Estimates, from a fitted model

Columns: ML-estimated fundamental band gap [eV]; ML-estimated modulus of compression [GPa]
AlCuP$_{2}$S$_{6}$ | 2.89 36.1
GdBa$_{2}$FeSe$_{5}$ | 0.94 43.8
Ga$_{0.9}$Sb$_{0.8}$Hg$_{0.1}$Te$_{0.2}$ | 0.71 54
RuGe$_{0.75}$P$_{0.25}$ | 0.34 197
Cs(MgP)2 | 1.92 31.0
B$_{11}$H$_{7}$ | 4.01 27.6
Rb$_{2}$V$_{3}$Se$_{5}$O$_{18}$ | 2.43 31.0
K$_{3}$Tl$_{2}$AsS$_{0.08}$Se$_{10.92}$ | 1.69 18.0
Ag$_{1.8}$Li$_{0.2}$GaAlS$_{4}$ [I-4, tetragonal] | 3.01 66
AgAlO$_{0.5}$S$_{1.5}$ | 3.02 69
In$_{1.46}$Al$_{0.54}$CdSe$_{4}$ | 2.08 37.2
Ba$_{2}$CaGaN$_{3}$ | 1.49 67
Ca2InSrO6 | 3.81 111
LaCB$_{2}$Cl$_{5}$ | 4.44 25.7
ErBiW$_{1.88}$Mo$_{0.12}$O$_{9}$ | 3.16 98
V$_{2}$Cd$_{3}$O$_{8}$ | 3.05 100
Al$_{2}$As$_{0.5}$Sb$_{0.5}$N | 0.91 103
YbAg$_{2}$OS$_{6}$ | 1.50 40.4
SnCu$_{2}$GeSe$_{4}$ | 1.22 49.2
Sr$_{1.99}$Ca$_{0.01}$NiMoO$_{6}$ | 2.09 146
RbYS$_{3}$O$_{8}$ | 5.05 26.5
Sb$_{2}$WS$_{6}$ [P-1, triclinic] | 1.39 28.6
C0.8B0.2 | 2.82 302
Ba2Ca0.98Sr0.02OsO6 | 0.91 131
Hg2BiSI3 | 1.78 18.2
CsScO$_{2}$ | 4.90 68
Rb0.25Cs0.75EuCl3 | 2.99 21.3
Na$_{2}$Ge$_{2}$Hg$_{3}$O$_{8}$ | 2.95 66
Sr$_{3}$In$_{2}$(PO$_{4}$)$_{4}$ | 4.35 77
H$_{8}$TeC$_{2}$N$_{2}$O$_{3}$ | 3.12 15.0
InAs0.75P0.25 | 0.59 61
SnAs$_{2}$Se$_{6}$ | 1.36 23.3